# A fitted model's guesses for possibly hypothetical materials

At the ML-r2SCAN level, HgZnAs2P2 (P1, No. 1) shows a conduction-band effective mass of 0.228 m_0.
At the ML-r²SCAN with HSE06 band edges level, YRh on InP (001) (remark: this method failed a lab check) shows a Φ_Bn of 0.06 eV.
At the ML-r²SCAN+rVV10 level, amorphous Zn18.3Sn11.4In6.9Ge4.1O59.4 (remark: a learned potential made the glass) shows a ΔE_form of -1.69 eV/atom.
According to ML-r²SCAN with HSE06 band edges, Fe on Al's site in Ca3AlN3 (P21/c) (remark: further charges may be stable) has an ε(0/-) − E_v of 2.70 eV.
According to ML-r²SCAN+rVV10, a Mo (110) coating on LaGaO3 (120) (orthorhombic perovskite structure) (remark: this method failed a lab check) has a W_sep of 2.10 J/m2.
According to ML-r2SCAN, Ca3Mo on amorphous Al2O3 (remark: a learned potential made the glass; this method failed a lab check) has a Φ_m,eff of 3.30 eV.
At the ML-r²SCAN+U level, Y17TaMo6O36 (P1) shows an estimated VBM–CBM gap of 1.68 eV.
According to an ML model of a learned potential, amorphous Si65Y26Al9 oxide has a density (d) of 3.03 g/cc.
According to ML-r²SCAN+rVV10, amorphous Hf48Ti31Lu15Sc6 oxide (remark: a learned potential made the glass) has a mass per unit volume of 7.57 g/cc.
At the ML-PBEsol level, InPt4Zr (Cmcm, No. 63) shows an intrinsic resistivity at 300 K of 24.8 μΩ cm.
According to ML-r²SCAN+rVV10, InSe (0001) (R3m) grown on TaC (100) (Fm-3m) (remark: this method failed a lab check) has a W_sep of 0.53 J/m2.
At the ML-r²SCAN+rVV10 level, Fd-3m ZnGa2O4(110) on P-6m2 InSe(0001) (remark: this method failed a lab check) shows a W_sep of 0.32 J/m2.